Estimates for ideal, clean interfaces

Compound  Theory  Interface separation energy [J/m2]
NbSe2 (0001)/Mo3B2 (110) stack  estimated r2SCAN+rVV10  2.36